{"compound": "BiAgCuPO₆", "space_group": "P-3m1", "method": "ML-DFT-r2SCAN", "remark": "without LO-TO splitting", "ω_max(Γ) [1/cm]": 946}
{"compound": "film of WP₂(010) on TaTe₄(100), fit 2", "method": "ML-r²SCAN+rVV10", "remark": "this method failed a lab check", "ideal work of separation [J m-2]": 0.49}
{"compound": "Ba2YAl9FeIr2", "space_group": "Pm", "system": "(001) surface", "method": "ML-DFT-r2SCAN", "work function Φ [eV]": 2.27}
{"compound": "Al₃GaSb₄", "space_group": "P-43m", "system": "substitutional Mg on the Al site", "method": "an ML model of the study of a defect (r²SCAN+rVV10, against HSE06's band edges)", "remark": "further charges may be stable", "formation energy of the defect with the Fermi level at mid-gap, under growth conditions that favour it [eV]": 0.42}
{"compound": "AgPt (11-20)", "space_group": "R-3m", "method": "ML-DFT-r2SCAN", "work function Φ [eV]": 4.81}
{"compound": "silver indium sulfide (AgInS₂)", "space_group": "R-3m", "system": "interstitial In", "method": "ML-DFT-HSE06", "remark": "further charges may be stable", "(0/−1) defect level above the top of the valence band [eV]": 1.20}
{"compound": "TiAl₂/AlAs(001) Schottky junction", "method": "ML-DFT-r2SCAN", "interfacial energy [J m-2]": 1.06}
{"compound": "germanium selenide (GeSe)", "space_group": "P-4c2", "method": "ML-r²SCAN+rVV10", "CBM effective mass [m₀]": 0.29}